Surrogate-model predictions

compound	symmetry	system	theory	result
periclase (MgO)	-	phosphorus–magnesium complex (P_O–Mg_O)	ML-estimated hybrid DFT (HSE06)	binding energy for Mg_O⁴⁺ + P_O⁺ -> (Mg_O-P_O)⁵⁺ (energy released on pairing) 0.39 eV
zinc-blende ZnS	-	gallium–silver complex (Ga_Zn–Ag_Zn)	estimated hybrid DFT (HSE06)	binding energy for Ag_Zn⁻ + Ga_Zn⁺ -> (Ag_Zn-Ga_Zn)⁰ (energy released on pairing) 0.52 eV
4H-SiC	-	nickel–scandium complex (Niᵢ–Sc_Si)	ML-predicted hybrid DFT (HSE06)	binding energy for EF = Ev + Eg/2 (energy released on pairing) 0.6 eV
wurtzite ZnO	P63mc	Mo on Zn's site next to Sb on Zn's site	ML-hybrid DFT (HSE06)	binding energy for EF = Ev + Eg/2 (energy released on pairing) -1.43 eV
beta-Ga2O3	C2/m	Mo on Ga's site next to interstitial H	estimated hybrid DFT (HSE06)	binding energy for neutral defects (energy released on pairing) 0.1 eV
diamond cubic Si	Fd-3m	Te on Si's site next to interstitial vanadium (V, which isn't a vacancy)	ML-predicted hybrid DFT (HSE06)	binding energy for p-type limit, EF = Ev (energy released on pairing) -0.83 eV
wurtzite AlN	-	iron–germanium complex (Feᵢ–Ge_Al)	ML-hybrid DFT (HSE06)	binding energy for Ge_Al⁺ + Feᵢ⁺ -> (Ge_Al-Feᵢ)²⁺ (energy released on pairing) -0.62 eV
2H-WSe₂	P6₃/mmc	germanium–chlorine complex (Ge_W–Cl_Se)	surrogate hybrid DFT (HSE06)	binding energy for EF = Ev + Eg/2 (energy released on pairing) 1.27 eV
hexagonal BN	-	yttrium–iron complex (Y_B–Fe_B)	estimated hybrid DFT (HSE06)	binding energy for Fe_B⁰ + Y_B⁺ -> (Fe_B-Y_B)⁺ (energy released on pairing) 1.01 eV
cubic diamond (C)	-	scandium–magnesium complex (Sc_C–Mg_C)	ML-predicted hybrid DFT (HSE06)	binding energy for Mg_C⁰ + Sc_C⁰ -> (Mg_C-Sc_C)⁰ (energy released on pairing) 6.42 eV
α-quartz GeO₂	P3₁21	sulfur–nitrogen complex (S_O–N_O)	ML-predicted hybrid DFT (HSE06)	binding energy for N_O⁺ + S_O⁺ -> (N_O-S_O)²⁺ (energy released on pairing) 1.79 eV
c-In₂O₃	-	sulfur–nitrogen complex (S_O–N_O)	ML-predicted hybrid DFT (HSE06)	binding energy for N_O⁺ + S_O⁰ -> (N_O-S_O)⁺ (energy released on pairing) 1.64 eV